Surrogate-model predictions

Task: estimate the ML-estimated HSE06 result for the La_Hf substitutional defect immediately neighbouring one Re atom in place of a host Hf atom in monoclinic HfO2 (remark: shallow levels aren't counted).
Answer: E(-1/-2) − E_VBM 5 eV

Task: estimate the estimated HSE06 result for Be on Si's site next to Ge on Si's site in 3C-SiC [F-43m] (remark: shallow levels aren't counted).
Answer: transition level above valence band (0/-1) 0.42 eV